This document contains no calculations or measurements, only machine-learned estimates of what each named method would give. Some random noise has been added.

Next is interstitial Fe trapped by the Al2V cluster in germanium, where ML-predicted HSE06 puts the sequential binding energy (energy with which the preformed neutral cluster holds one further neutral interstitial) at 2.5 eV.
At the ML-predicted r2SCAN level, the impurity-modified work of separation for an interface holding an amount of Ti equivalent to 0.69 ML between Pt3Sn(111) and V-ended VB2(0001) (aluminium diboride structure) (remark: not checked against measurements) is about 5.1 J/m².
If you need the segregation energy (minimum dopant energy over interface sites minus its energy within the semiconductor) for an interstitial Co atom at the junction of ErZn12 (relaxed from COD 1524775) and SiGe(110) (remark: an idealized interface), ML-predicted r2SCAN gives -1.40 eV.
In the case of the Mo interstitial in the first coordination shell of a vacancy left by a missing W atom in WSe2 (P63/mmc), the binding energy (separated minus paired, all defects neutral) from ML-predicted HSE06 is about 6.2 eV.
The ML-predicted r2SCAN relaxed work of adhesion for an overlayer of Cd(0001) on baddeleyite-type ZrO2(111) with O at a coverage of 1.06 ML at the buried interface (remark: not checked against measurements) is 0.1 J/m².
At the ML-predicted r2SCAN+rVV10 level, the impurity-modified work of separation for the interface between Ni(001) and O-ended delafossite-type PtCoO2(0001) containing 0.38 ML of Cl (remark: this method has passed no lab check, and failed one on pairs that react) is 0.49 J/m².
Next is one Ag atom in an interstitial position and interstitial N side by side in bulk 2H-WSe2 (remark: all defects neutral), where ML-predicted HSE06 puts the pairwise binding energy at about 1.2 eV.
For the sequential binding energy (energy with which the preformed neutral cluster holds one further neutral interstitial) for germanium containing the Mo interstitial attached to a vacancy whose nearest neighbours include two As, the ML-predicted HSE06 value is 2.6 eV.
